Estimates for ideal, clean interfaces

| formula | theory | remark | ideal work of separation [J/m2] |
|---|---|---|---|
| face-centered cubic Au(110)/scheelite ZrGeO4(001) | ML-r2SCAN+rVV10 | this method failed a lab check: work of separation | 0.76 |
| face-centered cubic Ni(100)/monoclinic Nb6C5(021) | ML-r2SCAN+rVV10 | - | 3.24 |
| RuAl(110) on N-ended tungsten carbide-type TaN(0001) | ML-r2SCAN+rVV10 | this method has passed no lab check, and failed one on pairs that react | 4.04 |
| face-centered cubic Pd(110)/trigonal CaZn2As2(10-11) | ML-r2SCAN+rVV10 | this method failed a lab check: work of separation | 2.43 |
| cubic LaMg2(110)/cubic GaSb(110) | ML-r2SCAN+rVV10 | this method failed a lab check: work of separation | 1.89 |
| P63/mmc Ru(10-11) on Pnma NiGe(011) | ML-r2SCAN+rVV10 | - | 3.58 |
| I4/mmm TiAl3(001) on P213 ZrOS(100) | ML-r2SCAN+rVV10 | this method failed a lab check: work of separation | 2.04 |
| P6/mmm NdGa2(10-12) on P42/ncm AuBr(001) | ML-r2SCAN+rVV10 | this method failed a lab check: work of separation | 1.61 |
| Fm-3m NbN(100) on Pm-3m LuMg(110) | ML-r2SCAN+rVV10 | - | 2.79 |
| face-centered cubic Rh(111)/tetragonal Ca4As2O(001) | ML-r2SCAN+rVV10 | this method failed a lab check: work of separation | 1.96 |
| rhombohedral BaSiF6(11-20)/cubic NaF(100) | ML-r2SCAN+rVV10 | - | 0.4 |
| hexagonal YGa2(10-11)/trigonal ZrTe2(0001) | ML-r2SCAN+rVV10 | - | 0.74 |